{"formula": "tetragonal In₄GeAs₂Te", "sg": "P4/mmm, tetragonal", "case": "neutral vacancy on the In sublattice (V_In), In-rich conditions", "xc": "ML-r2SCAN+rVV10", "energy of formation [eV]": 1.5}
{"formula": "Sc3CrS6", "sg": "R-3", "case": "neutral S vacancy, S-rich", "xc": "ML-r2SCAN+rVV10", "energy of formation [eV]": 3.4}
{"formula": "cubic V₂Co₂O₇", "sg": "Fd3̄m, cubic", "case": "neutral vacancy on the Co sublattice (v_Co), Co-rich conditions", "xc": "ML-r2SCAN+U", "energy of formation [eV]": 3.2}
{"formula": "orthorhombic NbCr₃Fe₄SiB₁₂", "sg": "Cmm2, orthorhombic", "case": "neutral vacancy on the Cr sublattice (V_Cr), Cr-rich conditions", "xc": "ML-r²SCAN", "energy of formation [eV]": 1.7}
{"formula": "Hf4Ti6Pd5C15", "sg": "Fm-3m", "case": "neutral C vacancy, C-rich", "xc": "ML-r²SCAN", "energy of formation [eV]": -0.4}
{"formula": "Co2HfAl", "sg": "Fm-3m", "case": "neutral Co vacancy, Co-rich", "xc": "ML-r²SCAN", "energy of formation [eV]": 1.4}
{"formula": "Fe2GaO4", "sg": "Fd-3m", "case": "neutral Fe vacancy, Fe-rich", "xc": "ML-r2SCAN+U", "energy of formation [eV]": 1.7}
{"formula": "tetragonal Ca₈N₅", "sg": "P4̄m2, tetragonal", "case": "neutral vacancy on the N sublattice (V_N), N-rich conditions", "xc": "ML-r²SCAN", "energy of formation [eV]": 1.1}
{"formula": "trigonal Ni₂Rh₂O₅", "sg": "P3̄, trigonal", "case": "neutral vacancy on the O sublattice (V_O), O-rich conditions", "xc": "ML-r2SCAN+U", "energy of formation [eV]": 3.2}
{"formula": "orthorhombic RbLaHgTe₃", "sg": "Cmcm, orthorhombic", "case": "neutral vacancy on the La sublattice (V_La), La-rich conditions", "xc": "ML-r²SCAN", "energy of formation [eV]": 6.8}
{"formula": "hexagonal VPt₂", "sg": "P6₃/mmc, hexagonal", "case": "neutral vacancy on the vanadium sublattice (v_V), V-rich conditions", "xc": "ML-r²SCAN", "energy of formation [eV]": 2.8}
{"formula": "hexagonal ScMn₂V₃Ga₃C₃", "sg": "P6₃/mmc, hexagonal", "case": "neutral vacancy on the C sublattice (v_C), C-rich conditions", "xc": "ML-r²SCAN", "energy of formation [eV]": 1.6}
{"formula": "cubic Nb₃Zn₃N", "sg": "Fd3̄m, cubic", "case": "neutral vacancy on the Zn sublattice (V_Zn), Zn-rich conditions", "xc": "ML-r²SCAN", "energy of formation [eV]": 2.1}
{"formula": "monoclinic CaPd₃Ge₂", "sg": "C2/m, monoclinic", "case": "neutral vacancy on the Ca sublattice (V_Ca), Ca-rich conditions", "xc": "ML-r²SCAN", "energy of formation [eV]": 3.4}
{"formula": "monoclinic Cs₂Co₂C₁₂O₁₂·2H₂O", "sg": "P2₁/c, monoclinic", "case": "neutral vacancy on the Co sublattice (V_Co), Co-rich conditions", "xc": "ML-r2SCAN+rVV10", "energy of formation [eV]": 3.5}
{"formula": "monoclinic CuAs₂O₆", "sg": "C2/c, monoclinic", "case": "neutral vacancy on the As sublattice (V_As), As-rich conditions", "xc": "ML-r²SCAN", "energy of formation [eV]": 7.1}
{"formula": "TaSb", "sg": "P63/mmc", "case": "neutral Sb vacancy, Sb-rich", "xc": "ML-r²SCAN", "energy of formation [eV]": 3.5}
{"formula": "orthorhombic BaPdZn₆", "sg": "Imm2, orthorhombic", "case": "neutral vacancy on the Ba sublattice (V_Ba), Ba-rich conditions", "xc": "ML-r²SCAN", "energy of formation [eV]": 2.9}
{"formula": "orthorhombic GeOCl₂", "sg": "Pnna, orthorhombic", "case": "neutral vacancy on the O sublattice (V_O), O-rich conditions", "xc": "ML-r²SCAN", "energy of formation [eV]": 2.7}
{"formula": "CsGaP", "sg": "P21/c", "case": "neutral Ga vacancy, Ga-rich", "xc": "ML-r2SCAN+rVV10", "energy of formation [eV]": 2.1}
{"formula": "triclinic MgGeO₃", "sg": "P1̄, triclinic", "case": "neutral vacancy on the O sublattice (V_O), O-rich conditions", "xc": "ML-r²SCAN", "energy of formation [eV]": 3.5}
{"formula": "tetragonal BiPO₄", "sg": "I4₁/a, tetragonal", "case": "neutral vacancy on the O sublattice (V_O), O-rich conditions", "xc": "ML-PBE0", "energy of formation [eV]": 4.4}
{"formula": "Ca3Co2Sn2", "sg": "Immm", "case": "neutral Sn vacancy, Sn-rich", "xc": "ML-r²SCAN", "energy of formation [eV]": 2.5}
{"formula": "ZrGeNb", "sg": "I4mm", "case": "neutral Zr vacancy, Zr-rich", "xc": "ML-r²SCAN", "energy of formation [eV]": 3.4}
{"formula": "monoclinic Sr₃Zn₂As₄", "sg": "C2/m, monoclinic", "case": "neutral vacancy on the Sr sublattice (V_Sr), Sr-rich conditions", "xc": "ML-r2SCAN+rVV10", "energy of formation [eV]": 3.8}
{"formula": "CaIn2O4", "sg": "Pna21", "case": "neutral In vacancy, In-rich", "xc": "ML-r²SCAN", "energy of formation [eV]": 7.7}
{"formula": "Mo2P", "sg": "Fm-3m", "case": "neutral Mo vacancy, Mo-rich", "xc": "ML-r²SCAN", "energy of formation [eV]": 0.3}
{"formula": "tetragonal Cu₃AgO₄", "sg": "I4̄2m, tetragonal", "case": "neutral vacancy on the O sublattice (V_O), O-rich conditions", "xc": "ML-r2SCAN+rVV10", "energy of formation [eV]": 1.4}
{"formula": "triclinic Lu₃O₄", "sg": "P1̄, triclinic", "case": "neutral vacancy on the O sublattice (V_O), O-rich conditions", "xc": "ML-r²SCAN", "energy of formation [eV]": 6.8}
{"formula": "monoclinic YbIrWN₂O₁₁", "sg": "Pm, monoclinic", "case": "neutral vacancy on the O sublattice (V_O), O-rich conditions", "xc": "ML-r²SCAN", "energy of formation [eV]": 0.6}
{"formula": "rhombohedral CaLa₂Ni₉", "sg": "R3m, rhombohedral", "case": "neutral vacancy on the Ni sublattice (V_Ni), Ni-rich conditions", "xc": "ML-r²SCAN", "energy of formation [eV]": 0.6}
{"formula": "orthorhombic RaBaSrPbTe₄", "sg": "Pmma, orthorhombic", "case": "neutral vacancy on the Pb sublattice (V_Pb), Pb-rich conditions", "xc": "ML-r2SCAN+rVV10", "energy of formation [eV]": 2.9}